Predictions of a model fitted to DFT for materials that may not exist (not first-principles results):

According to ML-DFT (r2SCAN), CaYPd2Rh2 [#164] has a lowest free-carrier plasma energy of 2.9 eV.

At the ML-DFT (r2SCAN) level, La2ScZn3 [P63/mmc] shows a lowest free-carrier plasma energy of 2.7 eV.

At the ML-DFT (r2SCAN) level, Gd5P6Cl3 [#12] shows a lowest free-carrier plasma energy of 0.4 eV.

At the ML-DFT (r2SCAN) level, Al16V4ZnCu3 [#82] shows a lowest free-carrier plasma energy of 1.7 eV.

According to ML-DFT (r2SCAN), LaLiAs2 [#63] has a lowest free-carrier plasma energy of 0.7 eV.

According to ML-DFT (r2SCAN), In10NbAlSb4 [#97] has a lowest free-carrier plasma energy of 2.9 eV.

At the ML-DFT (r2SCAN) level, Ag2AuSb [I4/mmm] shows a lowest free-carrier plasma energy of 6.8 eV.

According to ML-DFT (r2SCAN), Ru4Si [#2] has a lowest free-carrier plasma energy of 2.8 eV.

At the ML-DFT (r2SCAN) level, ScMn6Al2Ga7Co2Ir2 [#47] shows a lowest free-carrier plasma energy of 2.1 eV.

At the ML-DFT (r2SCAN) level, Sc2Ti4Ba3N3 [C2/c] shows a lowest free-carrier plasma energy of 0.9 eV.

According to ML-DFT (r2SCAN), Fe2IrZn [#123] has a lowest free-carrier plasma energy of 4.8 eV.

At the ML-DFT (r2SCAN) level, V4CrPCN3 [#11] shows a lowest free-carrier plasma energy of 1.4 eV.

At the ML-DFT (r2SCAN) level, Ca2La2AlAg [#25] shows a lowest free-carrier plasma energy of 1.7 eV.

At the ML-DFT (r2SCAN) level, TaAl3 [#194] shows a lowest free-carrier plasma energy of 2.4 eV.

According to ML-DFT (r2SCAN), Zr3ZnAl3 [Cmcm] has a lowest free-carrier plasma energy of 2.4 eV.

According to ML-DFT (r2SCAN), Mg4Sc8In3Ga6Ag3 [#82] has a lowest free-carrier plasma energy of 1.5 eV.